Neural-network predictions (not simulated directly)

Compound & Space group & Method & Result \\
\hline
ML WSSe (Se side down) in contact with AuAl₂ (111) & - & ML-r²SCAN+rVV10 & work per unit area to rigidly separate the interface 0.48 J/m² \\
ZrGeTe₃ & C2/m & ML-r²SCAN+rVV10 & predicted bandgap 0.04 eV \\